# Approximate values from a learned model for real and hypothetical materials (not calculations)

## CrNi2S2 [Pnma]
ML-r2SCAN+rVV10 results
heat of formation: -0.50 eV per atom